| Formula | Symmetry | Theory | Remark | Estimated band gap [eV] |
|---|---|---|---|---|
| Br4 Re1 | #12 | ML-HSE06 hybrid DFT | - | 1.85 |
| K2SnO2 | P-1 | an ML model of an optimally tuned hybrid with spin-orbit coupling | - | 3.39 |
| Fe6 Ga2 N1 | #225 | ML-HSE06 hybrid DFT | - | 0.00 |
| Gd7 Mo12 O48 Tm1 | #8 | ML-HSE06 hybrid DFT | 4f levels left out | 5.19 |
| In5 S4 Sc1 | #147 | ML-HSE06 hybrid DFT | - | 0.00 |
| Au1 C2 Hf3 | #194 | ML-HSE06 hybrid DFT | - | 0.00 |
| Hf6Ta6Cr3Si6N28 | Imma | ML-HSE06 hybrid DFT | - | 0.00 |
| B1 F1 O4 S1 | #143 | ML-HSE06 hybrid DFT | - | 9.29 |
| Ag1 Ba2 N1 Zn1 | #11 | ML-HSE06 hybrid DFT | - | 0.00 |
| Al1 As2 In1 S8 | #16 | ML-HSE06 hybrid DFT | - | 3.09 |
| In4 S6 Sc1 | #9 | ML-HSE06 hybrid DFT | - | 0.78 |
| K1 Ni1 S4 U2 | #63 | ML-HSE06 hybrid DFT | - | 0.00 |